## amorphous SiO2/HfO2 with a mixed-oxide dipole layer (50% Ca, 50% Ti)
ML-r2SCAN results
remark: a learned potential made the glass; this method failed a lab check; the HfO2 is largely crystalline
ΔV_T: -0.442 V

## non-crystalline In0.49Zn0.29Hf0.22Ox
ML-r²SCAN+rVV10 results
remark: a learned potential made the glass
Young's modulus E: 111 GPa

## Cd2Mg5SeS6 (P-4m2)
ML-r²SCAN and r²SCAN+rVV10 results
high-frequency dielectric constant ε_∞: 4.27

## crystalline Rh3Mo on amorphous ZrO2 with 7 O/nm² between them
ML-r2SCAN results
remark: a learned potential made the glass; this method failed a lab check
effective work function: 5.44 eV